Surrogate-model predictions

{"formula": "monoclinic HfO2", "case": "B incorporated on the Hf sublattice next to the H interstitial", "xc": "surrogate HSE06", "remark": "shallow levels aren't counted", "(-2/-3) defect level above the top of the valence band [eV]": 5.67}